ML estimates for possibly hypothetical materials.

| Crystal | Symmetry | Functional | Estimated bandgap energy [eV] |
|---|---|---|---|
| BaAgCuSiTe4 | P31 | ML-G0W0 with spin-orbit coupling | 1.52 |